Estimated by a model fitted to DFT

o-hafnium(IV) oxide (Pca21), interstitial Fe atom next to an interstitial H atom by ML-HSE06 hybrid DFT => E_bind for neutral defects (> 0 is attractive) 1.65 eV
elemental silicon-I, substitutional N dopant next to an interstitial K atom by surrogate HSE06 hybrid DFT => E_bind for neutral defects (> 0 is attractive) 1.43 eV
4H-SiC (P63mc), Ga on C's site next to Ti on Si's site by ML-HSE06 hybrid DFT => E_bind for Ga_C^1- + Ti_Si^0 -> (Ga_C-Ti_Si)^1- (> 0 is attractive) 0.37 eV
wurtzite GaN (P63mc), vacancy of N next to interstitial vanadium (V, which isn't a vacancy) by ML-estimated HSE06 hybrid DFT => E_bind for V_N^1+ + vanadium_i^2+ -> (V_N-vanadium_i)^3+ (> 0 is attractive) 0.04 eV